formula & theory & interface energy per unit area [J/m2] \\
\hline
4H-SiC(0001) with a Sr$_5$Ge$_3$ overlayer & ML-r²SCAN & 1.68 \\
Si(111) with a ScRh overlayer & ML-r²SCAN & 0.20 \\
GaN(000-1) with a NiSb$_2$ overlayer & ML-r²SCAN & 1.59 \\
CdSe(000-1) with an IrGe overlayer & ML-r²SCAN & 1.06 \\
WRh3 on diamond(110) & ML-r²SCAN & 4.33 \\
BAs(001) with an Er overlayer & ML-r²SCAN & -1.80 \\
4H-SiC(000-1) with a V$_3$Pd overlayer & ML-r²SCAN & 1.43 \\
β-Ga$_2$O$_3$(001) with a Zr$_3$Si$_2$ overlayer & ML-r²SCAN & -2.19 \\
VPt3 on GaN(000-1) & ML-r²SCAN & 1.30 \\
CdTe(001) with a VNi$_3$ overlayer & ML-r²SCAN & 1.16 \\
CdSe(0001) with a Be overlayer & ML-r²SCAN & 1.25 \\
Y2Au on SiGe(001) & ML-r²SCAN & -0.77 \\
CdSe(000-1) with a Pd$_2$B overlayer & ML-r²SCAN & 0.72 \\
AlSb(001) with a V$_3$Ge overlayer & ML-r²SCAN & 1.19 \\
O-terminated diamond(111) with a ScB$_2$ overlayer & ML-r²SCAN & -6.24 \\
GaP(001) with a TiPt$_3$ overlayer & ML-r²SCAN & 0.78 \\
4H-SiC(0001) with a Sr$_5$Si$_3$ overlayer & ML-r²SCAN & 1.65 \\
c-BN(001) with a LaGe overlayer & ML-r²SCAN & 2.93 \\
GaN(0001) with a LaSi$_2$ overlayer & ML-r²SCAN & 0.67 \\
AlGaN$_2$(0001) with a ZrIr$_2$ overlayer & ML-r²SCAN & 1.19 \\
Sc2Pt on diamond(110) & ML-r²SCAN & 3.21 \\
6H-SiC(000-1) with a PtSi overlayer & ML-r²SCAN & 1.33 \\
AlAs(110) with a Zr$_5$Ge$_3$ overlayer & ML-r²SCAN & 0.65 \\
β-Ga$_2$O$_3$(100) with a V$_3$Pt overlayer & ML-r²SCAN & 0.27 \\